RhWO<sub>4</sub> (Fddd, no. 70) by ML-HSE06, on the structure from r2SCAN+rVV10 -> electronic permittivity in HSE06 9
P2<sub>1</sub>/m MoTe<sub>2</sub>(001)/F-43m AlAs(110) interface by ML-r2SCAN+rVV10 with HSE06 band edges (remark: this method failed a lab check) -> electron barrier 1.0 eV
GaAs/In<sub>0.125</sub>Al<sub>0.5</sub>Ga<sub>0.375</sub>As heterojunction on In<sub>0.4375</sub>Ga<sub>0.5625</sub>As(001) by ML-HSE06 + spin-orbit coupling (remark: this method failed a lab check) -> electron barrier from the first layer into the second 0.4 eV
P213 PtAl(111) on P-3m1 MgI2(0001), fit 2 by ML-r2SCAN+rVV10 with HSE06 band edges (remark: this method failed a lab check) -> electron barrier 1.1 eV
TiGeO<sub>4</sub> (Cmmm, no. 65), F<sub>O</sub> center by ML-r2SCAN with HSE06 band edges (remark: further charges may be stable) -> transition level above valence band (+1/0) 2.8 eV
Cs2SiGeTe2As2 (Pmmn), at 300 K by ML-r2SCAN+rVV10 -> isotopically pure lattice thermal conductivity 0.6 W/(m K)
AuSb<sub>2</sub>/3C-SiC(110) Schottky contact by ML-r2SCAN with HSE06 band edges (remark: this method failed a lab check) -> electron barrier 0.5 eV
SrMn6Ni3O16 (I4/m) by ML-r2SCAN+U and HSE06 -> static permittivity 15
Na<sub>2</sub>Ti<sub>5</sub>O<sub>11</sub> (C2/m, no. 12), (3 1 0)-oriented surface by ML-r2SCAN meta-GGA -> surface energy 0.8 J/m2
KMgF<sub>3</sub>(110) covered by Ir(001) by ML-r2SCAN+rVV10 with HSE06 band edges -> electron barrier 4.1 eV
Sr<sub>3</sub>SbN (Pm-3m, no. 221), at T = 300 K by ML-r2SCAN meta-GGA -> isotopically pure lattice thermal conductivity 3.0 W/(m K)
Ga in Ag at 550 K by ML-r2SCAN meta-GGA -> free energy of segregation to grain boundaries -0.2 eV
La<sub>2</sub>ZrO<sub>5</sub> (P2<sub>1</sub>/c, no. 14) by ML-r2SCAN meta-GGA -> hole mass 4 m_e
Mn2CoMg (Imm2) by ML-r2SCAN meta-GGA -> plasma frequency 2.2 eV
TbHfTaN<sub>4</sub> (Pnma, no. 62) by ML-r2SCAN meta-GGA -> mean electron mass 0.5 m_e
LaHBr<sub>2</sub> homobilayer by ML-r2SCAN+rVV10 (remark: this method failed a lab check) -> work of separation 0.21 J/m²
Hg0.6875Cd0.3125S/Hg0.0625Cd0.9375S on Hg0.6875Zn0.3125Se(001) by ML-HSE06 + spin-orbit coupling (remark: this method failed a lab check) -> electron barrier from the first layer into the second 0.7 eV
NbSi<sub>2</sub>(0001) covered by Mo(110) by ML-r2SCAN+rVV10 (remark: this method failed a lab check) -> work of separation 5.0 J/m²
Ti<sub>7</sub>SiN<sub>8</sub> (Fm-3m, no. 225) by ML-r2SCAN meta-GGA -> predicted band gap 0.0 eV
TaPt<sub>3</sub>/Cd<sub>2</sub>SeTe(001) Schottky contact by ML-r2SCAN meta-GGA -> interface energy 1.2 J/m²
P6<sub>3</sub>/mmc BN(0001)/P6<sub>3</sub>/m Sr<sub>3</sub>GaN<sub>3</sub>(0001) by ML-r2SCAN+rVV10 with HSE06 band edges -> valence offset (film less substrate) -2.6 eV
LiMgPO<sub>4</sub> (Cmcm, no. 63), (1 3 0)-oriented surface, from the bulk band edges by ML-HSE06 hybrid DFT -> ionization energy 7.9 eV
CrMn<sub>2</sub>Rh<sub>9</sub> (P4/mmm, no. 123) by ML-r2SCAN meta-GGA -> bulk modulus 224 GPa
a-SiO<sub>2</sub>/a-HfO<sub>2</sub> interface with Tb–W oxide interlayer (cation ratio 50:50) by ML-r2SCAN meta-GGA (remark: a learned potential made the glass; this method failed a lab check; the HfO2 is largely crystalline) -> threshold shift -0.23 V
ordered AgYTe<sub>1.5</sub>S<sub>0.5</sub> (C2, no. 5), V<sub>Y</sub> center, at the chemical potential limit most favorable to the defect by ML-r2SCAN+rVV10 with HSE06 band edges (remark: further charges may be stable) -> formation energy with Fermi level in mid gap 1.0 eV
Ta<sub>3</sub>WCr<sub>2</sub> (P4/mmm, no. 123) by ML-r2SCAN meta-GGA -> bulk modulus 227 GPa
MgZrMo<sub>3</sub>O<sub>12</sub> (Pna2<sub>1</sub>, no. 33), (1 0 0)-oriented surface by ML-r2SCAN meta-GGA -> ionization energy 8.4 eV
RaCa<sub>2</sub>In<sub>6</sub>O<sub>12</sub> (P-6, no. 174) by ML-r2SCAN meta-GGA -> shear modulus 66 GPa
ScRe<sub>2</sub>/Si(100) Schottky contact, with Li segregation by ML-r2SCAN with HSE06 band edges (remark: this method failed a lab check) -> electron barrier 0.3 eV
PbZrO<sub>3</sub>/CaSnO<sub>3</sub> heterojunction on BiScO<sub>3</sub>(001) by an ML model of a dielectric-dependent hybrid + spin-orbit coupling (remark: this method failed a lab check) -> electron barrier from the first layer into the second -0.2 eV
non-crystalline As<sub>26</sub>Ge<sub>51</sub>S<sub>11</sub>Se<sub>12</sub> by ML-r2SCAN with HSE06's shift (remark: a learned potential made the glass; this method failed a lab check) -> predicted Tauc gap 0.6 eV
NbO/InGaP<sub>2</sub>(110) Schottky contact by ML-r2SCAN meta-GGA -> interface energy -0.3 J/m²